O₄PTa [I4̄3m, #217] was studied in ML-r2SCANh, of the electrons alone, at long wavelengths, where its double refraction equals 0.013.
Au₂Pd₆S₁₆Sc₇Sn [Pc, #7] was studied in ML-r2SCANh, of the electrons alone, at long wavelengths, where its double refraction equals 0.269.
AgSe₃SrY [Cmcm, #63] was studied in ML-DFT-HSE06, where its double refraction equals 0.114.
AlBCaO₄ [Ccc2, #37] was studied in ML-DFT-HSE06, where its double refraction equals 0.037.
Within ML-DFT-r2SCAN, Cu₃P₇Sn [Pnna, #52] is found to have a double refraction of 0.128.
Within ML-DFT-HSE06, Cl₁₀Na₂ORb₂Ru₂ [Pna2₁, #33] is found to have a double refraction of 0.123.
LiH2VO4 [Pna21] was studied in ML-DFT-HSE06, where its double refraction equals 0.066.
Within ML-DFT-r2SCAN, Li₂O₈RbTbV₂ [P3̄m1, #164] is found to have a double refraction of 0.048.
Within ML-r2SCAN, of the electrons alone, at long wavelengths, B₂O₁₆Pt₂S₁₀Sr₅ [R3̄c, #167] is found to have a double refraction of 0.098.
AlBrCaPdS₆ [P1̄, #2] was studied in ML-DFT-r2SCAN, where its double refraction equals 0.511.
Cl₆Cu₂Ga₂Hg₃S₂ [P1̄, #2] was studied in ML-HSEsol, of the electrons alone, at long wavelengths, where its double refraction equals 0.311.
Within ML-DFT-r2SCAN, HgK₂SeTe [P2₁/m, #11] is found to have a double refraction of 0.671.
Within ML-HSE06, on the structure from r2SCAN+U, of the electrons alone, at long wavelengths, sodium nickel phosphate [P1, #1] is found to have a double refraction of 0.031.
BaHgS₂ [Pmc2₁, #26] was studied in ML-DFT-r2SCAN, where its double refraction equals 0.156.
Within ML-DFT-HSE06, Eu₄I₆O [P6₃mc, #186] is found to have a double refraction of 0.018.
Within ML-DFT-HSE06, Ag₃F₂₄In₂LiPu₆ [P2₁/m, #11] is found to have a double refraction of 0.050.
Within ML-DFT-HSE06, CFMnO₃Rb [P6̄c2, #188] is found to have a double refraction of 0.118.
Within ML-DFT-HSE06, Nb2O5 [Pmma] is found to have a double refraction of 0.304.
O₈SrV₄ [C2, #5] was studied in ML-DFT-HSE06, where its double refraction equals 0.544.
Within ML-r2SCAN+rVV10 and HSE06, Cs₂O₂Pd [Ibam, #72] is found to have a double refraction of 0.409.
Au₄MnS₇Si₂ [C2, #5] was studied in ML-DFT-HSE06, where its double refraction equals 0.187.
F₉K₂LaMg₂ [C2/c, #15] was studied in ML-PBE0, of the electrons alone, at long wavelengths, where its double refraction equals 0.012.
Cd₂ClFIn₂S₄ [P2₁/m, #11] was studied in ML-DFT-HSE06, where its double refraction equals 0.197.
Within ML-DFT-HSE06, Na₂Nb₂O₁₇P₂Zn₆ [P3̄m1, #164] is found to have a double refraction of 0.045.
AsIrSSn [R3m, #160] was studied in ML-HSE06, of the electrons alone, at long wavelengths, where its double refraction equals 0.147.
Within ML-DFT-HSE06, La2BiTaO7 [Imma] is found to have a double refraction of 0.042.
Within ML-DFT-HSE06, BeHgS₂ [I4̄2d, #122] is found to have a double refraction of 0.136.
AsIn₃S₃ [P2₁3, #198] was studied in ML-DFT-r2SCAN, where its double refraction equals 0.006.
potassium thioantimonate [I4̄3m, #217] was studied in ML-DFT-HSE06, where its double refraction equals 0.000.
LiSrPO4 [Cmce] was studied in ML-DFT-HSE06, where its double refraction equals 0.021.
Within ML-r2SCAN, of the electrons alone, at long wavelengths, lithium metaborate [P3m1, #156] is found to have a double refraction of 0.029.
Ca₂O₇Sr₂ [P1̄, #2] was studied in ML-DFT-HSE06, where its double refraction equals 0.075.